Machine-learning estimates, not calculations

trigonal ZrTe2(0001)/cubic AlP(111)A stack; estimated r2SCAN+rVV10 (remark: this method failed a lab check: work of separation); work of separation W_sep: 0.52 J/m²
Fd-3m YRh2(100) on I4/mcm Hf2Ge(101); estimated r2SCAN+rVV10; work of separation W_sep: 3.75 J/m²
Nb(110) on LaInO3(010) (orthorhombic perovskite structure); estimated r2SCAN+rVV10 (remark: this method failed a lab check: a work of adhesion's change between two substrates); work of separation W_sep: 3.38 J/m²
Pm-3m SmRh(110) on Pn-3m SiC2N4(110); estimated r2SCAN+rVV10 (remark: this method failed a lab check: work of separation); work of separation W_sep: 1.15 J/m²